Predictions of a model fitted to DFT.

With ML-r2SCAN, we obtain for Zr$_6$HgBi (space group Fmmm) a bare plasma frequency ω$_{pl}$ of 3.01 eV.